{"compound": "Si0.8125Ge0.1875/Si0.5625Ge0.4375 on Si0.25Ge0.75(001)", "method": "ML-HSE06 + spin-orbit coupling", "remark": "this method failed a lab check", "conduction band offset E_c(Si0.5625Ge0.4375) − E_c(Si0.8125Ge0.1875) [eV]": 0.2}
{"compound": "Ge0.5625Si0.4375/Ge0.875Si0.125 heterostructure grown on Si0.75Ge0.25(001)", "method": "ML-HSE06 + spin-orbit coupling", "remark": "this method failed a lab check", "conduction band offset E_c(Si0.125Ge0.875) − E_c(Si0.4375Ge0.5625) [eV]": 0.1}